This document contains no calculations or measurements, only machine-learned estimates of what each named method would give. Some random noise has been added.

The neutral complex binding energy for interstitial Mo and one Pt atom in place of a host Zn atom on neighbouring sites in wurtzite ZnO, according to surrogate HSE06, is about 4.2 eV.
Our surrogate HSE06 estimate of the defect binding energy (pair and separate parts all uncharged, positive means bound) for interstitial Ni as a nearest neighbour of the S interstitial in wurtzite BeO is 5.9 eV.
For the Si-on-Zr substitution as a nearest neighbour of the Co_Zr substitutional defect in Hf0.5Zr0.5O2 in hafnia's polar orthorhombic form, with Hf and Zr in alternate (001) planes, the pair binding strength (energy by which the neutral pair lies below its separate neutral constituents) expected from surrogate HSE06 is about 1.2 eV.
Surrogate HSE06 puts the pair binding strength (energy by which the neutral pair lies below its separate neutral constituents) for one Re atom in place of a host Hf atom next to substitutional Se on the O site in polar orthorhombic HfO2 at about 1.2 eV.
In this work, the pair binding strength (energy by which the neutral pair lies below its separate neutral constituents) for one Al atom in an interstitial position as a nearest neighbour of one Si atom in place of a host P atom in InP (F-43m) at the surrogate HSE06 level is 1.9 eV.
In the case of Li at a site normally held by B in the first coordination shell of the Bi_N substitutional defect in bulk hexagonal BN, the neutral-pair binding energy (positive when the pair is more stable than its separate neutral parts) from surrogate HSE06 is 4.8 eV.
If surrogate HSE06 is used for a single Te atom replacing S in the first coordination shell of the Be_Mo substitutional defect in MoS2 (P63/mmc), the resulting neutral binding energy (referenced to the two isolated neutral defects, positive if pairing is favoured) is 1.0 eV.
Estimated defect-pair binding energy for the Au_Ga substitutional defect and the S-on-P substitution in adjacent positions in the GaP lattice (remark: all defects neutral) (surrogate HSE06): 2.1 eV.
The value we adopt for the surrogate HSE06 binding energy (drop in energy from two distant neutral defects to one neutral pair) of the first-neighbour pair formed by the Sn_In substitutional defect and interstitial Au in crystalline InGaZnO4, with Ga and Zn ordered in rows is 1.0 eV.
Note on the first-neighbour pair formed by an interstitial Pd atom and the Ta interstitial in β-Si3N4: neutral complex binding energy with surrogate HSE06 is about 1.59 eV.
Modelling a single Mo atom replacing Zn in the first coordination shell of Cl at an interstitial site in zinc-blende ZnTe with surrogate HSE06, one finds that the neutral-pair binding energy is 3.0 eV.
